Approximate values: calculated results with some random noise added.

Here the E_b for (F(O)–H(i))× formed from F(O)• + H(i)′ (isolated defects minus complex) for a nearest-neighbor F(O)–H(i) pair in ferroelectric orthorhombic HfO2 is given by approximate PBE0 as about 0.21 eV.
System: a P6_3/mmc Ti2AlC (0001)/Pnma CaZrO3 (100) Schottky contact (remark: this method failed a lab check: a barrier's change between two metals on one substrate); functional: approximate r2SCAN+rVV10 with HSE06 band edges; Φ_Bp: 5.35 eV.
Applied to Se replacing N at the interface between AlN and the GaN(0001) substrate (2.85·10¹⁴ at./cm²), approximate r2SCAN gives the interfacial segregation energy relative to bulk AlN as about -0.95 eV.
With approximate r2SCAN, the double acceptor level (-/2-) above E_v for Zn on Ga's site next to a vacancy of Ga in zinc-blende GaAs (F-43m) (remark: the host may rearrange around Zn_Ga–v_Ga(-1); Zn_Ga–v_Ga can rearrange into a lower defect) is about 0.09 eV.
Note that the approximate HSE06 E_b for (C(Si)–F(C))′ formed from C(Si)× + F(C)′ (isolated defects minus complex) for a nearest-neighbor C(Si)–F(C) pair in 4H-SiC (P6_3mc, No. 186) is 2.62 eV.
Turning to vacancy-assisted diffusion of substitutional Pd on Pt sites in Pt (Fm-3m, No. 225, fcc), the approximate r2SCAN E_f^vac amounts to about 0.22 eV.
Note that the approximate HSE06 with spin–orbit coupling conduction band step from Al0.5Ga0.5As to AlP for Al0.5Ga0.5As/AlP on GaAs0.625P0.375(001) is about -0.45 eV.
The approximate HSE06 E_b for Fermi energy at mid-gap (isolated defects minus complex) for a nearest-neighbor N(O)–V(La) pair in rhombohedral perovskite LaAlO3 is about -1.12 eV.
[approximate HSE06] The E_b for Fermi energy at mid-gap (isolated defects minus complex) for Sn on Ga's site next to a vacancy of Zn in InGaZnO4 (P2/m, an ordered alloy) is 1.00 eV.
Within the approximate HSE06 approximation, the interfacial segregation energy relative to bulk GaAs for S replacing As at the interface between Al0.25Ga0.75As and the GaAs(001) substrate (1.56·10¹⁴ at./cm²) takes the value -0.1 eV.
The predicted transition level (-/3-) above E_v for Ca on Zr's site next to Sc on Zr's site in monoclinic ZrO2 (P21/c) (remark: the host may rearrange around Ca_Zr–Sc_Zr(-1)), using approximate HSE06, is 2.0 eV.
In the approximate r2SCAN+rVV10 with HSE06 band edges description of the R-3m Sb2Te3 (0001)/I4_1/a CaWO4 (001) heterojunction, the conduction band step from CaWO4 to Sb2Te3 is about -1.3 eV.
[approximate HSE06] The energy change on moving the impurity from the main interface site to the Si site in the bulk of Si0.25Ge0.75 for Zn in place of Ge or Si at the interface of Ge on Si0.25Ge0.75(001) (1.59×10¹⁴ per cm²) (remark: the alloy is an ordered stand-in) is about 0.16 eV.
Turning to a Σ5(310) W GB with C_i at site 1, the approximate r2SCAN (Ansatz, on a learned potential's structure, grain ang: 18, mesh ang: 24, relaxed ang: 12) segregation energy normalized by the number of defects amounts to about -2.49 eV.
